Machine-learning estimates, not calculations

Formula	Theory	Remark	Work of separation [J/m²]
YNiBi(110) (F-43m) on CuScS2(11-20) (P3m1)	ML-predicted r2SCAN+rVV10	-	1.56
Cs(110) (Im-3m) on AgCuS(100) (Cmcm)	ML-predicted r2SCAN+rVV10	this method failed a lab check: work of separation	1.15
TiGa3(112) (I4/mmm) on BaMg2P2(0001) (P-3m1)	ML-predicted r2SCAN+rVV10	this method failed a lab check: work of separation	1.19
MnPd(110) (P4/mmm) on NbGe2(10-11) (P6_222)	ML-predicted r2SCAN+rVV10	-	2.74
RbNdO2(0001) (R-3m) on LaCuO2(11-20) (R-3m)	ML-predicted r2SCAN+rVV10	-	0.41
Ni(111) on Ta2O5(111) (B-type pentoxide structure)	ML-predicted r2SCAN+rVV10	this method failed a lab check: a work of adhesion's change between two substrates	1.22
Os(10-11) (P6_3/mmc) on NiAl(110) (Pm-3m)	ML-predicted r2SCAN+rVV10	-	4.76
RbSmS2(10-14) (R-3m) on NiCl2(0001) (R-3m)	ML-predicted r2SCAN+rVV10	-	0.28
MoO3(100) (Pnma) on LaAlO3(01-12) (R-3c)	ML-predicted r2SCAN+rVV10	-	0.64
ZrH2(101) (I4/mmm) on TiN(100) (Fm-3m)	ML-predicted r2SCAN+rVV10	-	2.04
MoSi2(101) (I4/mmm) on AuSn(10-10) (P6_3/mmc)	ML-predicted r2SCAN+rVV10	-	1.93
MoC(10-10) (P-6m2) on MoS2(0001) (P6_3/mmc)	ML-predicted r2SCAN+rVV10	this method failed a lab check: work of separation	0.65
KSnAs(10-10) (P6_3mc) on PtGeSe(010) (Pca2_1)	ML-predicted r2SCAN+rVV10	-	0.8
CuTe(001) (Pmmn) on Pd7Se4(110) (P2_12_12)	ML-predicted r2SCAN+rVV10	-	1.03
P-31m Ta2N(10-10) on Pnma SrCaSn(100)	ML-predicted r2SCAN+rVV10	this method failed a lab check: work of separation	1.84
SrGa4(103) (I4/mmm) on SrWO4(101) (I4_1/a)	ML-predicted r2SCAN+rVV10	this method failed a lab check: work of separation	0.63